| Crystal | Method | Remark | Effective work function of the metal on the dielectric [eV] |
|---|---|---|---|
| Bi3Mn on amorphous SiO2 | ML-r²SCAN | a learned potential made the glass; this method failed a lab check | 4.1 |
| largely disordered Al3Ti/Al2O3 interface, with 4.5 O/nm² at the interface | ML-r²SCAN | a learned potential made the glass; this method failed a lab check | 3.5 |
| crystalline Ir3MoC4/Al2O3 interface | ML-r²SCAN | a learned potential made the glass; this method failed a lab check | 4.6 |
| Cd/SiO2 interface | ML-r²SCAN | a learned potential made the glass; this method failed a lab check | 3.8 |
| crystalline Pd3Zr/ZrO2 interface | ML-r²SCAN | a learned potential made the glass; this method failed a lab check | 4.0 |
| BaOs/ZrO2 interface, with 7 O/nm² at the interface | ML-r²SCAN | a learned potential made the glass; this method failed a lab check | 3.5 |
| SnLa/HfO2 interface | ML-r²SCAN | a learned potential made the glass; this method failed a lab check | 3.3 |
| crystalline WAlC2/ZrO2 interface | ML-r²SCAN | a learned potential made the glass; this method failed a lab check | 4.3 |
| crystalline Zr3TiN4/Al2O3 interface | ML-r²SCAN | a learned potential made the glass; this method failed a lab check | 3.1 |
| IrRu/HfO2 interface, with 7 O/nm² at the interface | ML-r²SCAN | a learned potential made the glass; this method failed a lab check | 5.7 |
| largely disordered AlBa/Al2O3 interface | ML-r²SCAN | a learned potential made the glass; this method failed a lab check | 3.1 |
| crystalline Mo/ZrO2 interface | ML-r²SCAN | a learned potential made the glass; this method failed a lab check | 4.0 |
| crystalline Ta3SnN4/ZrO2 interface, with 2 O/nm² at the interface | ML-r²SCAN | a learned potential made the glass; this method failed a lab check | 4.2 |
| NiTi/ZrO2 interface | ML-r²SCAN | a learned potential made the glass; this method failed a lab check | 3.8 |
| Ru3Hf/HfO2 interface | ML-r²SCAN | a learned potential made the glass; this method failed a lab check | 4.1 |
| Al3Ga on amorphous ZrO2 | ML-r²SCAN | a learned potential made the glass; this method failed a lab check | 3.7 |
| crystalline Ag3Pt/Al2O3 interface, with 4.5 O/nm² at the interface | ML-r²SCAN | a learned potential made the glass; this method failed a lab check | 6.2 |
| Rh3Sr/HfO2 interface | ML-r²SCAN | a learned potential made the glass; this method failed a lab check | 3.6 |
| crystalline Ta3Ni/Al2O3 interface | ML-r²SCAN | a learned potential made the glass; this method failed a lab check | 4.0 |
| CoNi/SiO2 interface | ML-r²SCAN | a learned potential made the glass; this method failed a lab check | 4.3 |
| BeTi on amorphous SiO2 | ML-r²SCAN | a learned potential made the glass; this method failed a lab check | 3.7 |
| Sb3Ag on amorphous Al2O3 with 4.5 O/nm² between them | ML-r²SCAN | a learned potential made the glass; this method failed a lab check | 5.2 |
| Ni3Pb/Al2O3 interface, with 7 O/nm² at the interface | ML-r²SCAN | a learned potential made the glass; this method failed a lab check | 5.3 |
| crystalline Mg3ZrC4 on amorphous ZrO2 | ML-r²SCAN | a learned potential made the glass; this method failed a lab check | 3.6 |